Estimates for ideal, clean interfaces

## Zn(0001) on NaF(110) (rock salt structure)
ML-estimated r2SCAN+rVV10 results
remark: this method failed a lab check: a work of adhesion's change between two substrates
interfacial cleavage energy: 0.5 J/m²

## I41/amd Sn(101) on Fd-3m ZnGa2O4(111)
ML-estimated r2SCAN+rVV10 results
remark: this method failed a lab check: work of separation
work of separation (WoS): 2 J/m²